Estimated by a model fitted to DFT

estimated r²SCAN+rVV10 run on tetragonal Cr5B3(001) covered by bcc Li(100) finished: W_sep = 2.55 J/m²
estimated r²SCAN+rVV10 run on cubic TmAu(110) covered by hexagonal PtSb(10-10) finished: W_sep = 2.11 J/m²
estimated r²SCAN+rVV10 run on Pm-3m NiAl(110) on R-3m PtCoO2(01-12) finished: W_sep = 2.68 J/m²
estimated r²SCAN+rVV10 run on AuCu3-type TmIn3(111) covered by rhombohedral PdCoO2(0001) finished: W_sep = 4.03 J/m²